# Predictions of a model fitted to DFT (not first-principles results)

compound; symmetry; case; method; remark; ionization potential (IP) [eV]
In2S3 (indium sulfide); Imm2, orthorhombic; (110) face, from the bulk band edges; ML-HSE06; -; 6.66
K2Co3S4 (110) surface; Ibam, orthorhombic; from the bulk band edges; ML-HSE06; -; 5.31
Ba2SrCu3O6 (111) surface; Fmmm, orthorhombic; from the bulk band edges; ML-HSE06; -; 4.74
Mg5TeSe4 (001) surface; Pbcn, orthorhombic; from the bulk band edges; ML-HSE06; -; 5.60
FeTi2SnTe2 (116) surface; I-4m2, tetragonal; from the bulk band edges; ML-HSE06; -; 4.59
Dy2Be2SiO7 (100) surface; P-42_1m, tetragonal; from the bulk band edges; ML-HSE06; 4f levels left out; 7.07
Na3Zn2F7; I4/mmm; (101) surface, from the bulk band edges; ML-HSE06; -; 7.70
CaFe2(V2O7)2 (001) surface; P-1, triclinic; from the bulk band edges; ML-HSE06; -; 8.40
PbSe (lead selenide); Pnma, orthorhombic; (201) face, from the bulk band edges; ML-r2SCAN+rVV10; -; 4.86
Zn4S3 (100) surface; P-43m, cubic; from the bulk band edges; ML-r2SCAN+rVV10; -; 5.16
ScTaO4 (scandium tantalate); C2/c, monoclinic; (111) face, from the bulk band edges; ML-r²SCAN; -; 7.65
Ba2V3O9 (100) surface; P2_1, monoclinic; from the bulk band edges; ML-r²SCAN; -; 5.67
BaIn2AgSb2O10; P1; (111) surface, from the bulk band edges; ML-r²SCAN; -; 6.07
Sr2AuO2F (10-14) surface; R-3m, rhombohedral; from the bulk band edges; ML-HSE06; -; 4.98
Ca4ZrN4 (110) surface; C2/c, monoclinic; from the bulk band edges; ML-r²SCAN; -; 2.72
Mg2Cd2TeS3 (100) surface; C2, monoclinic; from the bulk band edges; ML-HSE06; -; 6.64
Lu3ScO6; Cmc21; (100) surface, from the bulk band edges; ML-r²SCAN; -; 4.58
AgBiSe2 (silver bismuth selenide); R-3m, rhombohedral; (01-12) face, from the bulk band edges; ML-r²SCAN; -; 4.93
Hf12Ti3Sn5O38; C2; (221) surface, from the bulk band edges; ML-r²SCAN; -; 5.35
CaOsF6 (0001) surface; R-3, rhombohedral; from the bulk band edges; ML-HSE06; -; 8.01
ZrSnBr6; C2/m; (001) surface, from the bulk band edges; ML-HSE06; -; 6.73
Mg15PtS16 (411) surface; Im-3m, cubic; from the bulk band edges; ML-HSE06; -; 5.33
Mn3Ti2SnO12 (001) surface; Cmm2, orthorhombic; from the bulk band edges; ML-r²SCAN; -; 6.77
Sr3F8 (110) surface; Cm, monoclinic; from the bulk band edges; ML-HSE06; -; 9.03